Estimates from a network trained on simulations (not first-principles results).

ML-r²SCAN shifted to the HSE06 gap run on La2Be2O5 (#55) finished: predicted onset above band gap = 0.51 eV